Machine-learning estimates, not calculations

ML-estimated HSE06 gives In on La's site next to Si on La's site in A-type La2O3 a defect-pair binding energy for In_La(0) + Si_La(-1) → In_La–Si_La(-1) of 0.52 eV. ML-HSE06 predicts that an extra P atom between lattice sites paired with the La-on-In substitution at nearest-neighbour distance in zinc-blende InP has a complex binding energy for total charge 0 of 0.27 eV. ML-predicted HSE06 predicts that the first-neighbour pair formed by Mo at a site normally held by B and Be on the B sublattice in h-BN has a stabilization energy of the pair in Be_B(-1) + Mo_B(+1) → Be_B–Mo_B(0) of 1.27 eV. ML-estimated HSE06 gives a Na_Mg substitution paired with a beryllium interstitial in MgO [Fm-3m] a neutral-state association energy of 5.58 eV. estimated HSE06 predicts that Pt on Si's site next to Pt on Si's site in 4H-SiC has a binding energy (positive if they attract) (between neutral defects) of 0.42 eV. ML-HSE06 predicts that a nearest-neighbor pair of an extra, interstitial Mn atom and the Se vacancy in zinc-blende ZnSe [F-43m] has a binding energy for E_F pinned at the valence band's top of -1.01 eV. ML-predicted HSE06 gives the C_Al-Si_Al complex in wurtzite AlN a binding energy (positive if they attract) (C_Al(-1) + Si_Al(+1) → C_Al–Si_Al(0)) of 1.08 eV. estimated HSE06 gives Li at a Ga site paired with interstitial Ga in wurtzite GaN a binding energy of the neutral pair of 7.82 eV.